At the ML-r2SCAN+rVV10 level, the ordered Cr₂Se₁.₅S₁.₅(100) surface (Cmc2₁) shows a VBM depth below vacuum of 5.67 eV.

According to ML-r2SCAN, the BaZrN₂(001) surface (P4/nmm) has a VBM depth below vacuum of 2.21 eV.

At the ML-r2SCAN level, the (210) surface of Na2S2O6·2H2O (Pnma) shows a VBM depth below vacuum of 7.26 eV.

According to ML-r2SCAN, the ordered Rb₀.₅Li₀.₅NbO₂(0001) surface (R-3m) has a VBM depth below vacuum of 2.14 eV.

At the ML-r2SCAN+rVV10 level, the ZnGa₄Sb₄Te(10-14) surface (R3m) shows a VBM depth below vacuum of 4.78 eV.

According to ML-r2SCAN, the AgGePSe₃(010) surface (Cc) has a VBM depth below vacuum of 5.41 eV.

At the ML-r2SCAN level, the MgOF(100) surface (P2₁/c) shows a VBM depth below vacuum of 6.40 eV.

At the ML-r2SCAN level, the (110) surface of CsKCd2F6 (P4/mmm) shows a VBM depth below vacuum of 7.31 eV.

According to ML-r2SCAN+rVV10, a (100)-oriented surface of lithium rubidium molybdate (RbLiMoO₄) (F-43m) has a VBM depth below vacuum of 6.74 eV.

According to ML-r2SCAN, the C₉H₁₂N₄O(100) surface (P-1) has a VBM depth below vacuum of 5.31 eV.

According to ML-r2SCAN+rVV10, the K₂PbCr₂O₈(0001) surface (R-3m) has a VBM depth below vacuum of 4.95 eV.

According to ML-r2SCAN, the ordered In₀.₅Al₀.₅F₂(010) surface (C2/c) has a VBM depth below vacuum of 5.31 eV.

At the ML-r2SCAN level, the Bi₁₂CO₂₀(130) surface (I-4) shows a VBM depth below vacuum of 5.01 eV.

According to ML-r2SCAN, the (211) surface of Mg4Al6O12S (I-43m) has a VBM depth below vacuum of 5.33 eV.

According to ML-r2SCAN+rVV10, a (101)-oriented surface of dithallium selenide (Tl₂Se) (P2₁2₁2₁) has a VBM depth below vacuum of 4.16 eV.

At the ML-r2SCAN+rVV10 level, the CsNd₂CuAs₂Se₇(130) surface (Cmcm) (remark: 4f levels left out) shows a VBM depth below vacuum of 4.47 eV.